Machine-learning estimates, not calculations

| Formula | Functional | Remark | Ideal work of separation (W_sep) [J/m^2] |
|---|---|---|---|
| Ibam Ba2ZnSb2(010) on P-4m2 AlInAs2(100) [zincblende (110)] | ML-estimated r2SCAN+rVV10 | - | 0.56 |
| MoP₂ (111) on hexagonal CdSe (0001)A | ML-estimated r2SCAN+rVV10 | this method failed a lab check: work of separation | 0.65 |
| Al (110) on Cu₂CdSnTe₄ (001) | ML-estimated r2SCAN+rVV10 | this method failed a lab check: work of separation | 0.86 |
| TiGa₃ (112) on CoSn (101̄0) | ML-estimated r2SCAN+rVV10 | - | 2.62 |